compound; symmetry; theory; remark; result
C6H4BrNO3; P21/c; ML-r2SCAN; -; predicted band gap 2.4 eV
Zn2Ir3Pt3; C2/m; ML-r2SCAN; -; bulk modulus 260 GPa
monolayer GaS on ZrC(100); -; ML-r2SCAN+rVV10 with HSE06 band edges; this method failed a lab check; electron barrier 0.4 eV
Ir(001) on SrO-ended SrTiO3(001) (cubic perovskite structure); -; ML-r2SCAN+rVV10 with HSE06 band edges; -; electron barrier 1.0 eV
CuZn (110)/single-layer arsenene; -; ML-r2SCAN+rVV10 with HSE06 band edges; this method failed a lab check; electron barrier 0.6 eV
Sc2MgAu2; P4/mbm; ML-r2SCAN; -; plasma frequency 4.0 eV
BaSr4CaV3Zn3; Cmcm; ML-r2SCAN; -; energy of formation 0.0 eV/atom
amorphous Si55Zr21Ba18Ti6 oxide; -; ML-r2SCAN; a learned potential made the glass; static dielectric constant 9